Compound, Symmetry, Case, Method, Remark, E_vac − E_VBM [eV]
tetragonal Cs9 Ga7 Nd1 Sc1 Te18(110) slab, I4/mcm, from the bulk band edges, ML-r2SCAN+rVV10, 4f levels left out, 3.37
monoclinic sodium copper tin selenide (Na₃CuSnSe₄), P2₁/c, "(001) surface plane, from the bulk band edges", ML-r2SCAN+rVV10, -, 4.28
monoclinic Ag1 C2 La1 O6(111̄) slab, C2/c, from the bulk band edges, ML-r²SCAN, -, 6.58
Ba2NiGe2O7, C2/c, "(11-2) surface, from the bulk band edges", ML-HSE06, -, 6.93
K4Fe2O5, P21/c, "(100) surface, from the bulk band edges", ML-r2SCAN+U, -, 3.33
tetragonal Mn1 O6 Si1 Sn1(201) slab, P4₂nm, from the bulk band edges, ML-HSE06, -, 8.39
monoclinic copper niobium oxide (CuNbO₃), C2/m, "(110) surface plane, from the bulk band edges", ML-HSE06, -, 7.02
trigonal tin sulfide (SnS₂), P3̄m1, "(101̄2) surface plane, from the bulk band edges", ML-HSE06, -, 7.18